The room-temperature ML-estimated room-temperature thermal conductivity of Rb2SiSe3 is 0.68 W m⁻¹ K⁻¹.

Meanwhile, the ML-estimated thermal conductivity of Ge0.6Sn0.4S is 1.5 W/(m K).

The ML-estimated total thermal conductivity of Zn₀.₈₄Be₀.₀₄Cd₀.₀₄₈Mg₀.₀₇₂Se takes the value 2.95 W m⁻¹ K⁻¹.

Input parameters for Y₂TeAs: ML-estimated thermal conductivity = 63 W m⁻¹ K⁻¹

Among its properties, FeGaCl₆ has an ML-estimated thermal conductivity of 2.4 W/(m K).

The material of interest, Rb₂TeH₆SO₁₀, has an ML-estimated thermal conductivity of 0.60 W/(m K).

ZnYb₂Te₄ (No. 82)'s ML-estimated thermal conductivity is 1.25 W/m·K.

Recall: the ML-estimated thermal conductivity of Sr₃Al₁.₇In₀.₃As₄ is 0.0115 W/(cm K).

Exercise 4. Use the fact that the ML-estimated room-temperature thermal conductivity of GdBS₃ is 2.19 W/(m K).

fwiw the ML-estimated coefficient of thermal conductivity of Nb₀.₀₁V₀.₉₉Fe₀.₃₃Se₂ is 3.31 W m⁻¹ K⁻¹

Actually the ML-estimated thermal conductivity κ of TlSiBiSe₄ is 0.56 W/(m K).

At ambient conditions the ML-estimated thermal conductivity κ of PbBiSrO₃F is 1.36 W m⁻¹ K⁻¹.